Estimated by a model fitted to DFT

With ML-predicted hybrid DFT (HSE06), we obtain for the (Nᵢ–C_N) defect complex in α-gallium mononitride a binding energy of the complex (positive means attraction) for (C_N–Nᵢ)••• formed from C_N• + Nᵢ•• of 3.26 eV.
With ML-hybrid DFT (HSE06), we obtain for the (Mnᵢ–Crᵢ) defect complex in sinoite (disilicon dinitride oxide) a binding energy of the complex (positive means attraction) for (Crᵢ–Mnᵢ)••• formed from Crᵢ• + Mnᵢ•• of -0.78 eV.
With estimated hybrid DFT (HSE06), we obtain for the (Ga_W–Ca_W) defect complex in 2H-tungsten(IV) selenide [P6₃/mmc] a binding energy of the complex (positive means attraction) for (Ca_W–Ga_W)′′ formed from Ca_W′ + Ga_W′ of 0.59 eV.
With ML-predicted hybrid DFT (HSE06), we obtain for the (Sr_Sn–N_O) defect complex in romarchite (tin(II) oxide) a binding energy of the complex (positive means attraction) for neutral pair from neutral constituents of 0.13 eV.
With surrogate hybrid DFT (HSE06), we obtain for the (Zr_Hf–Ni_Hf) defect complex in ferroelectric orthorhombic hafnium(IV) oxide a binding energy of the complex (positive means attraction) for (Ni_Hf–Zr_Hf)′′′ formed from Ni_Hf′′′ + Zr_Hf× of 0.12 eV.
With ML-hybrid DFT (HSE06), we obtain for S on Ge's site next to interstitial Na in diamond-cubic Ge [Fd-3m] a binding energy of the complex (positive means attraction) for neutral pair from neutral constituents of 0.65 eV.
With estimated hybrid DFT (HSE06), we obtain for Cr on C's site next to interstitial vanadium (V, which isn't a vacancy) in C [Fd-3m] a binding energy of the complex (positive means attraction) for (Cr_C–vanadiumᵢ)× formed from Cr_C× + vanadiumᵢ× of 2.76 eV.
With estimated hybrid DFT (HSE06), we obtain for the (Nᵢ–Al_Hf) defect complex in ordered Hf₀.₅Zr₀.₅O₂ [Pc] (ordered alloy structure) a binding energy of the complex (positive means attraction) for (Al_Hf–Nᵢ)′ formed from Al_Hf′ + Nᵢ× of 0.59 eV.
Calculations on the (Oᵢ–F_O) defect complex in alpha-aluminum(III) oxide [R3̄c] with ML-estimated hybrid DFT (HSE06) yield a binding energy of the complex (positive means attraction) for (F_O–Oᵢ)• formed from F_O• + Oᵢ× of 0.27 eV.
With ML-hybrid DFT (HSE06), we obtain for the (Sc_La–Be_Al) defect complex in rhombohedral lanthanum aluminium oxide [R3̄c] a binding energy of the complex (positive means attraction) for EF = Ev + Eg/2 of 0.06 eV.
With ML-hybrid DFT (HSE06), we obtain for Hf on Mg's site next to Li on Mg's site in MgO [Fm-3m] a binding energy of the complex (positive means attraction) for (Hf_Mg–Li_Mg)× formed from Hf_Mg• + Li_Mg′ of 0.59 eV.
Calculations on the (Na_Al–As_Al) defect complex in 2H-aluminium nitride with ML-hybrid DFT (HSE06) yield a binding energy of the complex (positive means attraction) for (As_Al–Na_Al)× formed from As_Al•• + Na_Al′′ of 2.34 eV.
Calculations on the (Na_Ga–F_O) defect complex in beta-gallium sesquioxide with ML-predicted hybrid DFT (HSE06) yield a binding energy of the complex (positive means attraction) for neutral pair from neutral constituents of 4.35 eV.
With ML-estimated hybrid DFT (HSE06), we obtain for the (Siᵢ–Crᵢ) defect complex in c-elemental silicon a binding energy of the complex (positive means attraction) for neutral pair from neutral constituents of 2.28 eV.
Calculations on As on Si's site next to Be on Si's site in HfSiO4 [I41/amd] with ML-hybrid DFT (HSE06) yield a binding energy of the complex (positive means attraction) for neutral pair from neutral constituents of 4.4 eV.
With surrogate hybrid DFT (HSE06), we obtain for the (Hᵢ–Sb_Zn) defect complex in wurtzite zinc monoxide a binding energy of the complex (positive means attraction) for (Sb_Zn–Hᵢ)•• formed from Sb_Zn• + Hᵢ• of -0.27 eV.
With ML-estimated hybrid DFT (HSE06), we obtain for In on Si's site next to interstitial H in zinc-blende SiGe [F-43m] (an ordered alloy) a binding energy of the complex (positive means attraction) for (In_Si–Hᵢ)′′ formed from In_Si′ + Hᵢ′ of -0.27 eV.
With ML-predicted hybrid DFT (HSE06), we obtain for the (P_Ga–Cl_As) defect complex in zinc-blende gallium monoarsenide [F4̄3m] a binding energy of the complex (positive means attraction) for EF = Ev + Eg/2 of 0.92 eV.
Calculations on the (Sn_Y–Ag_Y) defect complex in cubic yttrium sesquioxide [Ia3̄] with estimated hybrid DFT (HSE06) yield a binding energy of the complex (positive means attraction) for (Ag_Y–Sn_Y)• formed from Ag_Y× + Sn_Y• of 0.5 eV.
With ML-predicted hybrid DFT (HSE06), we obtain for the (Niᵢ–Ta_Zr) defect complex in baddeleyite (zirconium(IV) oxide) a binding energy of the complex (positive means attraction) for EF = Ev + Eg/2 of -0.12 eV.
With estimated hybrid DFT (HSE06), we obtain for Ag on Be's site next to B on Be's site in wurtzite BeO [P63mc] a binding energy of the complex (positive means attraction) for (Ag_Be–B_Be)′′′′′ formed from Ag_Be′ + B_Be′′′′ of -1.36 eV.
Calculations on the (Feᵢ–V_O) defect complex in alpha-quartz silicon(IV) oxide [P3₂21] with ML-predicted hybrid DFT (HSE06) yield a binding energy of the complex (positive means attraction) for (V_O–Feᵢ)′ formed from V_O× + Feᵢ′ of 1.2 eV.
With estimated hybrid DFT (HSE06), we obtain for the (Mg_B–C_B) defect complex in c-boron nitride a binding energy of the complex (positive means attraction) for (C_B–Mg_B)× formed from C_B• + Mg_B′ of 1.15 eV.
Calculations on the (B_In–B_In) defect complex in ZB indium monophosphide with ML-estimated hybrid DFT (HSE06) yield a binding energy of the complex (positive means attraction) for n-type limit, EF = Ec of -0.24 eV.